Approximate values from a learned model for known or invented materials:

We ran ML-r²SCAN+rVV10 with HSE06 band edges on the berlinite-type GaPO4 (01−12)/Zn (0001) interface and found that its electron Schottky barrier is 2.13 eV.
When the rock salt-type MgO (110)/CuAu (101) interface is calculated with ML-r²SCAN+rVV10 with HSE06 band edges, the electron Schottky barrier is 3.45 eV.
When Sb(0001) on BeO(10−10) (wurtzite structure) is calculated with ML-r²SCAN+rVV10 with HSE06 band edges, the electron Schottky barrier is 5.54 eV.
We ran ML-r²SCAN+rVV10 with HSE06 band edges on Au(111) on NaCl(110) (rock salt structure) and found that its electron Schottky barrier is 3.57 eV.
When the orthorhombic perovskite-type LaScO3 (100)/Zn (0001) interface is calculated with ML-r²SCAN+rVV10 with HSE06 band edges, the electron Schottky barrier is 2.24 eV.
When the rutile-type ZnF2 (110)/Pd (111) interface is calculated with ML-r²SCAN+rVV10 with HSE06 band edges, the electron Schottky barrier is 1.90 eV.
We ran ML-r²SCAN+rVV10 with HSE06 band edges on the TiO2-ended cubic perovskite-type SrTiO3 (001)/Pd (111) interface and found that its electron Schottky barrier is 0.79 eV.
When the Mg-ended cubic perovskite-type KMgF3 (001)/Ce (111) interface is calculated with ML-r²SCAN+rVV10 with HSE06 band edges, the electron Schottky barrier is 2.70 eV.
When the fluorite-type BaF2 (111)/V (110) interface is calculated with ML-r²SCAN+rVV10 with HSE06 band edges, the electron Schottky barrier is 2.14 eV.
We ran ML-r²SCAN+rVV10 with HSE06 band edges on the In2O3 (01−12) (corundum type)/Be (0001) interface and found that its electron Schottky barrier is -0.54 eV.
We ran ML-r²SCAN+rVV10 with HSE06 band edges on the orthorhombic perovskite-type LaGaO3 (100)/TiN (001) interface and found that its electron Schottky barrier is 1.27 eV.
When the rhombohedral oxyfluoride-type YOF (0001)/Ru (0001) interface is calculated with ML-r²SCAN+rVV10 with HSE06 band edges, the electron Schottky barrier is 3.09 eV.
We ran ML-r²SCAN+rVV10 with HSE06 band edges on the SiO2 (110) (rutile type)/CuAu (101) interface and found that its electron Schottky barrier is 3.51 eV.
When the ZrO2 (100) (polar orthorhombic hafnia type)/La (111) interface is calculated with ML-r²SCAN+rVV10 with HSE06 band edges, the electron Schottky barrier is 0.97 eV.
We ran ML-r²SCAN+rVV10 with HSE06 band edges on the Zr-ended orthorhombic perovskite-type CaZrO3 (010)/Al (111) interface and found that its electron Schottky barrier is 1.52 eV.
We ran ML-r²SCAN+rVV10 with HSE06 band edges on the rhombohedral trifluoride-type AlF3 (10−10)/In (101) interface and found that its electron Schottky barrier is 1.68 eV.
We ran ML-r²SCAN+rVV10 with HSE06 band edges on the antifluorite-type Li2O (111)/Cu (001) interface and found that its electron Schottky barrier is 4.61 eV.
We ran ML-r²SCAN+rVV10 with HSE06 band edges on Re(0001) on LaOCl(001) (matlockite structure) and found that its electron Schottky barrier is 1.70 eV.
When the Si3N4 (10−10) (β-silicon nitride type)/Ir (111) interface is calculated with ML-r²SCAN+rVV10 with HSE06 band edges, the electron Schottky barrier is 3.98 eV.
When the Li-ended γ-LiAlO2-type LiAlO2 (101)/Y (0001) interface is calculated with ML-r²SCAN+rVV10 with HSE06 band edges, the electron Schottky barrier is 1.16 eV.
We ran ML-r²SCAN+rVV10 with HSE06 band edges on the bixbyite-type Y2O3 (110)/Sn (100) interface and found that its electron Schottky barrier is 2.09 eV.
When Mo(110) on LiTaO3(11−20) (lithium niobate structure) is calculated with ML-r²SCAN+rVV10 with HSE06 band edges, the electron Schottky barrier is 1.18 eV.
When the Si3N4 (10−10) (β-silicon nitride type)/Pd (001) interface is calculated with ML-r²SCAN+rVV10 with HSE06 band edges, the electron Schottky barrier is 4.00 eV.
We ran ML-r²SCAN+rVV10 with HSE06 band edges on the orthorhombic perovskite-type NaTaO3 (010)/Sb (0001) interface and found that its electron Schottky barrier is 1.43 eV.
We ran ML-r²SCAN+rVV10 with HSE06 band edges on the Mg-ended cubic perovskite-type KMgF3 (001)/CuPd (110) interface and found that its electron Schottky barrier is 4.93 eV.
We ran ML-r²SCAN+rVV10 with HSE06 band edges on the orthorhombic perovskite-type LaScO3 (010)/Ru (0001) interface and found that its electron Schottky barrier is 3.04 eV.
When the ilmenite-type MgTiO3 (10−14)/CuPd (110) interface is calculated with ML-r²SCAN+rVV10 with HSE06 band edges, the electron Schottky barrier is 1.49 eV.
When the orthorhombic perovskite-type LaGaO3 (100)/Ru (0001) interface is calculated with ML-r²SCAN+rVV10 with HSE06 band edges, the electron Schottky barrier is 2.13 eV.
We ran ML-r²SCAN+rVV10 with HSE06 band edges on the Si3N4 (0001) (β-silicon nitride type)/Ta (110) interface and found that its electron Schottky barrier is 3.46 eV.
We ran ML-r²SCAN+rVV10 with HSE06 band edges on the HfO2 (−111) (baddeleyite type)/Pt3Sn (111) interface and found that its electron Schottky barrier is 2.50 eV.
We ran ML-r²SCAN+rVV10 with HSE06 band edges on the zircon-type ScPO4 (100)/Mo (110) interface and found that its electron Schottky barrier is 1.97 eV.
We ran ML-r²SCAN+rVV10 with HSE06 band edges on Ru(0001) on HfSiO4(100) (zircon structure) and found that its electron Schottky barrier is 2.89 eV.